| Compound | Space group | System | Method | Remark | (0/-) CTL above the VBM [eV] |
|---|---|---|---|---|---|
| HfS2 | R-3m | Hf vacancy | ML-HSE06 | further charges may be stable | 0.9 |
| ZnHgMg2Se4 | I-42m, tetragonal | lithium dopant on a magnesium site (LiMg) | ML-r²SCAN+rVV10 with HSE06 band edges | further charges may be stable | 0.4 |
| Ga4HgP4Se | R3m, rhombohedral | lithium dopant on a mercury site (LiHg) | ML-r²SCAN with HSE06 band edges | further charges may be stable | 0.0 |
| ZnV7BeP7O30 | P-1, triclinic | native vanadium interstitial | ML-HSE06 | further charges may be stable | 2.7 |
| Ca11Fe14O32 | C2 | Ca on Fe's site | ML-HSE06 | further charges may be stable | 0.5 |
| Te2SeO7 | Pmn21, orthorhombic | chromium dopant on a tellurium site (CrTe) | ML-r²SCAN+rVV10 with HSE06 band edges | further charges may be stable | 1.8 |
| In2BiSe4 | P4/nnc, tetragonal | hydrogen in an interstitial position (H_i) | ML-r²SCAN+rVV10 with HSE06 band edges | further charges may be stable | 1.5 |
| GaMg2AgSe4 | I-42m, tetragonal | silver-on-magnesium antisite defect (AgMg) | ML-HSE06 | further charges may be stable | 0.7 |
| UO2(SeO4) | P21/c | U vacancy | ML-HSE06 | further charges may be stable | 2.2 |
| zinc-blende magnesium sulfide | - | oxygen dopant on a sulfur site (OS) | ML-DD-RSH-CAM | further charges may be stable | 5.4 |
| Al26ZnAs26Te | F-43m, cubic | cobalt dopant on an aluminum site (CoAl) | ML-HSE06 | further charges may be stable | 0.3 |
| WSr3N4 | Pmn21, orthorhombic | vanadium dopant on a tungsten site | ML-DD-RSH-CAM | further charges may be stable | 1.7 |
| CuSr2O2Br | R-3m, rhombohedral | nitrogen dopant on an oxygen site (NO) | ML-HSE06 | further charges may be stable | 2.3 |
| hafnium oxide (HfO2) | P21/c, monoclinic | titanium dopant on a hafnium site (TiHf) | ML-HSE06 | further charges may be stable | 3.7 |
| BaSbO2Cl | Cmcm | Ge on Sb's site | ML-DD-RSH-CAM | further charges may be stable | 2.2 |
| silicon triboride (SiB3) | Imma, orthorhombic | carbon dopant on a silicon site (CSi) | ML-HSE06 | further charges may be stable | 1.6 |